Surrogate-model predictions

With ML-estimated r2SCAN+rVV10, we obtain for tetragonal Cu<sub>2</sub>CdSiTe<sub>4</sub>(103) with a trigonal Ta<sub>2</sub>C(0001) overlayer (remark: this method failed a lab check: work of separation) a work of interfacial separation of 2.63 J/m². Calculations on hexagonal MgTe(10-10) with a trigonal Ag<sub>2</sub>F(10-10) overlayer with ML-estimated r2SCAN+rVV10 (remark: this method failed a lab check: work of separation) yield a work of interfacial separation of 1.15 J/m². Calculations on cubic Ag(100) with a hexagonal Cd(0001) overlayer with ML-estimated r2SCAN+rVV10 yield a work of interfacial separation of 1.62 J/m². With ML-estimated r2SCAN+rVV10, we obtain for cubic ScSe(100) with a tetragonal TaP(001) overlayer a work of interfacial separation of 2.11 J/m².